# Learned estimates of DFT results (not calculations)

[ML-DFT (r2SCAN)] InCuMn₅ (space group P4/mmm): imaginary part of the interband dielectric function at 2 eV = 15.0